* In3MgBa4 (space group P4/mmm): ML-r²SCAN hydrostatic bulk modulus 22 GPa
* Na2PtTe2 (space group Cmc21): ML-r2SCAN+rVV10 hydrostatic bulk modulus 29 GPa
* Ca3RhBi3 (space group Cmcm): ML-r²SCAN hydrostatic bulk modulus 45 GPa
* MoSn7O16 (space group C2): ML-r²SCAN hydrostatic bulk modulus 213 GPa
* MnBi3Ag3O8 (space group R-3m): ML-r2SCAN+rVV10 hydrostatic bulk modulus 80 GPa
* Ni3TlTe3 (space group P2_1/m): ML-r²SCAN hydrostatic bulk modulus 38 GPa
* Sn5Ge5Se12 (space group C2/m): ML-r²SCAN hydrostatic bulk modulus 36 GPa
* Ba2Pt2Si (space group C2/c): ML-r²SCAN hydrostatic bulk modulus 61 GPa
* Ti3BO (space group Cmcm): ML-r²SCAN hydrostatic bulk modulus 196 GPa
* Co3Al2HfGe2O12 (space group C2): ML-r2SCAN+U hydrostatic bulk modulus 201 GPa
* MnRb4Cl6 (space group R-3c): ML-r2SCAN+U+rVV10 hydrostatic bulk modulus 21 GPa
* Ni3BaGe2 (space group P6_3/mmc): ML-r²SCAN hydrostatic bulk modulus 92 GPa
* Sc3Zn4 (space group I4/mmm): ML-r²SCAN hydrostatic bulk modulus 81 GPa
* FeMnCs2Cl6 (space group P6_3/m): ML-r2SCAN+U hydrostatic bulk modulus 24 GPa
* Y3Sc3MnGe2 (space group Amm2): ML-r²SCAN hydrostatic bulk modulus 69 GPa
* Al2Zn2Ag5 (space group P-1): ML-r²SCAN hydrostatic bulk modulus 99 GPa
* NaRbGeO3 (space group P31m): ML-r²SCAN hydrostatic bulk modulus 51 GPa
* Ru2Ta (space group Cmmm): ML-r²SCAN hydrostatic bulk modulus 282 GPa
* Np3Fe2CoO12 (space group P63mc): ML-r2SCAN+U hydrostatic bulk modulus 138 GPa
* BaLiCl3 (space group Pnma): ML-r2SCAN+U hydrostatic bulk modulus 33 GPa
* CsEuMo2O8 (space group P2/c): ML-r²SCAN hydrostatic bulk modulus 36 GPa
* Gd2MoO6 (space group C2): ML-r²SCAN hydrostatic bulk modulus 124 GPa
* GaCu2Sr2F12 (space group P-1): ML-r²SCAN hydrostatic bulk modulus 62 GPa
* ZnMgSi (space group Pnma): ML-r²SCAN hydrostatic bulk modulus 75 GPa